Machine-learning estimates, not calculations

Crystal  Space group  System  Functional  Remark  Result
4H-SiC  -  pair made of vanadium in an interstitial position and a F-for-C substitution  ML-predicted hybrid DFT (HSE06)  shallow levels aren't counted  transition level above valence band (+3/+2) 0.63 eV
quartz-type GeO2  -  As on O's site next to W on Ge's site  ML-predicted HSE06  shallow levels aren't counted  depth of the +3/+2 level below the CBM 4.52 eV
polar orthorhombic HfO2  -  calcium on the hafnium site paired with magnesium on the hafnium site  surrogate HSE06  -  binding energy with the Fermi level at the host's own trapped hole's level 0.86 eV
h-BN  P63/mmc  vacancy of N next to interstitial Mn  surrogate HSE06  -  binding energy for E_F pinned at the conduction band's bottom 3.11 eV
anatase TiO2  -  Cu_Ti substitution beside an Al atom occupying a Ti site  surrogate HSE06  -  energy lowering upon pairing, Al_Ti(-1) + Cu_Ti(0) → Al_Ti–Cu_Ti(-1) 0.5 eV
zinc-blende ZnS  -  1NN complex of one Co atom in an interstitial position with Cu occupying one Zn site  ML-estimated HSE06  -  complex binding energy, Cu_Zn(0) + Co_i(+2) → Cu_Zn–Co_i(+2) 0.55 eV
β-Ga2O3  C2/m  single Si atom replacing O adjacent to a single Zn atom replacing Ga  ML-predicted HSE06  -  binding energy associated with Si_O(+4) + Zn_Ga(-1) → Si_O–Zn_Ga(+3) 2.38 eV
wurtzite GaN  -  interstitial Mn next to interstitial Ni  ML-HSE06  -  binding energy (positive if they attract) (Mn_i(0) + Ni_i(0) → Mn_i–Ni_i(0)) 0.53 eV
α-quartz SiO2  -  complex of a copper interstitial and a sodium interstitial  surrogate HSE06  -  complex binding energy for total charge 0 1.8 eV
bixbyite In2O3  -  Hf_i [+2]  ML-estimated HSE06  -  migration barrier 1.95 eV
α-Al2O3  R-3c  complex of P in place of one Al atom and a Mn_i interstitial  ML-HSE06  shallow levels aren't counted  thermodynamic charge transition level (-2/-3) from the valence band 6.98 eV
HfZrO4  Pc  copper interstitial paired with an O_i interstitial, an ordered alloy  estimated HSE06  shallow levels aren't counted  transition level for -1/-3 relative to the VBM 4.95 eV
TaC  Fm-3m  In_C-V_C pair, rock-salt  ML-predicted r2SCAN  -  long-range migration barrier 4.78 eV
Cu2O  Pn-3m  interstitial H next to the Sc_Cu substitutional defect  ML-estimated HSE06  -  pair binding energy (Sc_Cu(+1) + H_i(0) → Sc_Cu–H_i(+1)) 1.09 eV
zircon-type HfSiO4  -  Ga_Si-Ti_Si pair  surrogate HSE06  -  binding energy of the pair in charge state -2 -0.35 eV
ZB GaAs  -  1NN complex of a single Mo atom replacing Ga with substitutional C on the As site  ML-predicted HSE06  -  binding energy (attraction positive) for C_As(-1) + Mo_Ga(+2) → C_As–Mo_Ga(+1) 0.64 eV
zinc-blende ZnSe  -  vacancy-assisted S on Se sites (with V_Se) in charge state 0  surrogate r2SCAN  -  energy barrier for diffusion (excluding formation) 2.18 eV
germanium  -  nearest-neighbour pair of interstitial N and one Fe atom in place of a host Ge atom  ML-predicted HSE06  shallow levels aren't counted  location of ε(+1/0) above the valence band edge 0.23 eV
rock-salt MgO  -  Cl atom occupying an O site paired with a V_O vacancy  surrogate HSE06  -  binding energy (positive if they attract) (Cl_O(+1) + v_O(0) + e⁻ → Cl_O–v_O(0)) 0.31 eV
bixbyite Y2O3  -  complex of the Ni_i defect and a single La atom replacing Y at nearest-neighbour separation  ML-predicted HSE06  -  fixed-charge binding energy for La_Y(0) + Ni_i(-1) → La_Y–Ni_i(-1) 0.22 eV
A-type La2O3  -  nearest-neighbor pair of a F_i interstitial and Sn replacing a La atom  surrogate HSE06  -  energy lowering upon pairing, Sn_La(+1) + F_i(+1) → Sn_La–F_i(+2) 0.11 eV
GaSb  F-43m  Co migration by the interstitial mechanism, zinc-blende, charge 0  ML-r2SCAN  -  rate-limiting migration barrier 0.29 eV
β-Si3N4  -  V_N-V_Si pair  ML-predicted HSE06  -  binding energy of the -1 complex 4.06 eV
silicon  -  C_i defect next to the H-on-Si substitution  ML-HSE06  shallow levels aren't counted  E(0/-1) − E_VBM 0.77 eV